A fitted model's guesses for known or invented materials:

compound	symmetry	case	functional	result
B17AuN18	No. 187	-	ML-HSE06+D3	heat of formation -1.2 eV per atom
monoclinic ordered Hf$_{1.5}$Zr$_{0.5}$N	#6	neutral nitrogen vacancy defect (VN), nitrogen chemical potential at its upper limit	ML-r2SCAN	energy of formation 4.2 eV
triclinic C$_6$H$_5$PN$_2$S$_2$	#2	-	ML-r2SCAN+rVV10	hole eff. mass 6 m0
cubic Zn$_4$HfN$_4$	#199	zinc interstitial migration, ion charge: 3, path: the easiest	ML-r2SCAN on a learned potential's paths	diffusion energy barrier 0.5 eV